Approximate values from a learned model for known or invented materials (not calculations):

Formula; Symmetry; Method; Predicted band gap [eV]
Li4GeRuO6; P63/m; ML-DFT-HSE06; 2.1
Cs2CeYSb2S7; P-1, #2; ML-DFT-HSE06; 2.5
NaNp3O9; Pm, #6; ML-DFT-HSE06; 2.3
Sr2PbUS6; R3, #146; ML-DFT-HSE06; 1.7
Mg8Ag2Sn; Immm, #71; ML-DFT-HSE06; 0.0
Sr5Sb2O10; P21, #4; ML-DFT-HSE06; 4.1
Sc3Ti5NiSn8Pt7; I-42d; ML-DFT-HSE06; 0.7
Ru4SeS7; R3, #146; ML-GW (G₀W₀@r²SCAN); 0.9
RbCrSnCl6; P312; ML-DFT-HSE06; 2.7
Ag2ScLaO4; P-3m1, #164; ML-DFT-HSE06; 3.6
CdP2F12; P-1; ML-DFT-HSE06; 8.3
KBaMnH6; F-43m, #216; ML-DFT-HSE06; 2.2
NiSc4Al6O16; Cm, #8; ML-DD-r²SCANH; 5.5
KMg6NiH14; Fm-3m, #225; ML-DFT-HSE06; 0.0
K2Y3BO4N2; P1, #1; ML-DFT-HSE06; 3.9
Bi6SnTe10; R-3m, #166; ML-DD-r²SCANH with spin-orbit coupling; 0.4